# Output of a DFT surrogate for materials that may not exist

ML-DFT (r2SCAN) run on Fe40Co24Cr24Zr12 metallic glass (at.%) (remark: a learned potential made the glass; the modulus is about 15% above a fully relaxed glass's) finished: Young's modulus E = 124 GPa
ML-r²SCAN+rVV10 run on a-SiO2–P2O5–TiO2 (64.7 mol% SiO2, 19.8 mol% P2O5, 15.6 mol% TiO2) (remark: a learned potential made the glass) finished: Young's modulus E = 61 GPa